Estimates for ideal, clean interfaces

When a TaMoN(001) [P4/nmm]/Ca(100) [Fm-3m] junction is calculated with ML-predicted r²SCAN+rVV10, the work of separation is 1.36 J m-2.

We ran ML-predicted r²SCAN+rVV10 on a FePt(101) [P4/mmm]/V3Sn(111) [Pm-3n] junction and found that its work of separation is 4.16 J m-2.

We ran ML-predicted r²SCAN+rVV10 on a PdSb2(100) [Pa-3]/Hf2S(10-12) [P6_3/mmc] junction and found that its work of separation is 2.53 J m-2.

We ran ML-predicted r²SCAN+rVV10 on Pm-3m YB6(110) on I41/amd Mo2N(001) and found that its work of separation is 3.14 J m-2.

We ran ML-predicted r²SCAN+rVV10 on a MnPS3(001) [C2/m]/Al4C3(0001) [R-3m] junction and found that its work of separation is 0.49 J m-2.

We ran ML-predicted r²SCAN+rVV10 on R-3m KPrO2(10-14) on Fm-3m PbS(100) and found that its work of separation is 0.49 J m-2.

When Fm-3m Co(111) on Pnnm CuSe2(101) is calculated with ML-predicted r²SCAN+rVV10, the work of separation is 2.44 J m-2.

We ran ML-predicted r²SCAN+rVV10 on a TiTc(100) [Pm-3m]/NaRhO2(10-14) [R-3m] junction (remark: this method failed a lab check: work of separation) and found that its work of separation is 4.48 J m-2.

When a Rh2P(100) [Fm-3m]/Cu3VSe4(110) [P-43m] junction is calculated with ML-predicted r²SCAN+rVV10 (remark: this method failed a lab check: work of separation), the work of separation is 1.72 J m-2.

We ran ML-predicted r²SCAN+rVV10 on an Al(111) [Fm-3m]/ZnTe(111)B [F-43m] junction (remark: this method failed a lab check: work of separation) and found that its work of separation is 0.61 J m-2.

We ran ML-predicted r²SCAN+rVV10 on a PtCoO2(0001) [R-3m]/K(111) [Im-3m] junction and found that its work of separation is 2.83 J m-2.

We ran ML-predicted r²SCAN+rVV10 on an AgAlS2(101) [I-42d]/LaSF(001) [P4/nmm] junction and found that its work of separation is 0.56 J m-2.

When Pnma CoB(210) on Cmcm CaAg(001) is calculated with ML-predicted r²SCAN+rVV10, the work of separation is 2.44 J m-2.

We ran ML-predicted r²SCAN+rVV10 on Pm-3m LaPb3(111) on Im-3m Cr(100) and found that its work of separation is 1.78 J m-2.

We ran ML-predicted r²SCAN+rVV10 on a Nb5B6(010) [Cmmm]/CdCl2(0001) [R-3m] junction (remark: this method failed a lab check: work of separation) and found that its work of separation is 1.3 J m-2.

We ran ML-predicted r²SCAN+rVV10 on C2/m NbSb2(001) on Pna21 MgGeN2(010) (remark: this method failed a lab check: work of separation) and found that its work of separation is 2.45 J m-2.

We ran ML-predicted r²SCAN+rVV10 on a Re(10-10) [P6_3/mmc]/TlBiS2(10-14) [R-3m] junction (remark: this method failed a lab check: work of separation) and found that its work of separation is 2.42 J m-2.

When a Dy(10-10) [P6_3/mmc]/Sr3P2O8(01-12) [R-3m] junction is calculated with ML-predicted r²SCAN+rVV10 (remark: this method failed a lab check: work of separation), the work of separation is 1.49 J m-2.

We ran ML-predicted r²SCAN+rVV10 on Cmcm YSi(001) on Pm-3m NdZn(110) and found that its work of separation is 1.91 J m-2.

We ran ML-predicted r²SCAN+rVV10 on Fm-3m NbN(100) on P63/mmc Cd(0001) and found that its work of separation is 1.01 J m-2.

We ran ML-predicted r²SCAN+rVV10 on a Cd(10-10) [P6_3/mmc]/Cu(110) [Fm-3m] junction and found that its work of separation is 2.37 J m-2.

When Pm-3m BaSnO3(100) on Ima2 Ba2In2O5(100) is calculated with ML-predicted r²SCAN+rVV10, the work of separation is 2.37 J m-2.

We ran ML-predicted r²SCAN+rVV10 on a Ca(111) [Fm-3m]/Co2AlSi2(0001) [P-3m1] junction and found that its work of separation is 2.99 J m-2.

We ran ML-predicted r²SCAN+rVV10 on a ScAl3(111) [Pm-3m]/LaS(100) [Fm-3m] junction and found that its work of separation is 1.31 J m-2.

We ran ML-predicted r²SCAN+rVV10 on the interface between Ce(111) and LaScO3(100) (remark: this method failed a lab check: a work of adhesion's change between two substrates) and found that its work of separation is 1.72 J m-2.

We ran ML-predicted r²SCAN+rVV10 on a LaSF(001) [P4/nmm]/MgAl2O4(100) [Fd-3m] junction and found that its work of separation is 1.98 J m-2.

We ran ML-predicted r²SCAN+rVV10 on Im-3m Fe(110) on P-43m Cu3NbSe4(110) (remark: this method failed a lab check: work of separation) and found that its work of separation is 1.25 J m-2.

When the interface between Rh(001) and CaWO4(112) is calculated with ML-predicted r²SCAN+rVV10 (remark: this method failed a lab check: a work of adhesion's change between two substrates), the work of separation is 1 J m-2.

We ran ML-predicted r²SCAN+rVV10 on an In(001) [I4/mmm]/KI(100) [Fm-3m] junction (remark: this method failed a lab check: work of separation) and found that its work of separation is 0.28 J m-2.

When P63/mmc Ti3Al(0001) on P-3m1 ZrS2(0001) is calculated with ML-predicted r²SCAN+rVV10 (remark: this method failed a lab check: work of separation), the work of separation is 2.14 J m-2.

We ran ML-predicted r²SCAN+rVV10 on a Bi3Se4(0001) [R-3m]/Hf2S(0001) [P6_3/mmc] junction and found that its work of separation is 3.48 J m-2.

We ran ML-predicted r²SCAN+rVV10 on a Mg(0001) [P6_3/mmc]/NaCl(100) [Fm-3m] junction (remark: this method failed a lab check: work of separation) and found that its work of separation is 0.18 J m-2.